Estimates, from a fitted model

For each compound: ML-estimated static dielectric constant; ML-estimated atomic volume [Å³]
C7H3Bi0.97As0.03NO5: 6.5 12.01
fluorine: 2.82 15.15
SmYO3 (Pnma, orthorhombic): 22.3 14.36
Al0.84Sc0.16P: 12.0 20.7
Rb2SrMo2O8 (R-3m, rhombohedral): 7.6 17.86
Zn0.8832Co0.0768Cu0.03Pb0.01CO3: 9.1 9.93
SrTaPO2: 41.7 15.91
CaAlFeO4: 12.6 12.09
BaLiAsO4: 10.0 14.45
iron(III) selenide: 16.2 18.20
SmCdGeBrO4: 11.6 16.01
ZnH6Br2O3: 6.1 13.06
CSN: 4.38 17.87
Fe2WO4: 14.0 11.24
Er(FeO2)3: 19.6 11.41
Cd2Mn0.9Zn0.1Ge2O7: 10.1 13.26
Ni2PdC8O8: 4.39 16.13
Ta2Zn4S9: 13.2 21.4
YInSiO5 (P21/c): 11.7 12.33
ScAgS2: 18.3 19.86
Si3SnBr8: 8.0 32.5
NaTe3: 25.6 32.9
Ba4TaRhO8: 18.4 15.87
YbWBrO3 (Pnma): 13.2 16.08